Rough figures, taken from calculations and perturbed at random.

The approximate r²SCAN Eb for (Al_Si-V_O)¹⁺ from Al_Si¹⁻ + V_O²⁺ (isolated defects minus complex) for a defect pair of an Al atom occupying a Si lattice site and an O monovacancy in zircon-type HfSiO4 is 0.9 eV.
For the unrelaxed work of separation of the interface between crystalline ScWN2 and amorphous HfO2 (remark: a learned potential made the glass), approximate r²SCAN yields 2.47 J m⁻².
The table lists the approximate r2SCAN (VASP, relaxed, force limit: 0.01) segregation energy ΔE_seg vs. bulk for As for Si in plane 1 (site 1, with 4 Si as neighbours) at a contact of amorphous Y0.33Si0.67 on Si, sample 4 as -0.43 eV.
With the approximate r²SCAN functional, the segregation energy normalised per defect for a Σ3(111) Mo GB with O inserted in cavity 1 works out to about -2.3 eV.
Our approximate r2SCAN+rVV10 with HSE06 band edges estimate of the VBO (MgPSe3 relative to Bi2Te2Se) for Bi2Te2Se on MgPSe3 (remark: this method failed a lab check: barrier for holes) is -0.7 eV.
The approximate r²SCAN functional places the three-dimensional diffusion barrier (upper limit) for migration of the C interstitial in orthorhombic YF3 (Pnma, +4 charge state) at 2.09 eV.
With exchange and correlation described by approximate r²SCAN, the E(solute at interface) − E(solute in bulk Si0.5Ge0.5) for substitutional As on Ge or Si sites at the Si0.5Ge0.5/Si(111) interface (1.95 × 10¹⁴ atoms per square centimeter) (remark: the alloy is an ordered stand-in) is about -0.10 eV.
The approximate HSE functional places the Eb for Fermi energy at mid-gap (isolated defects minus complex) for a defect pair of As on a lattice site and a H interstitial defect in diamond-cubic Ge (Fd-3m) at 0.74 eV.
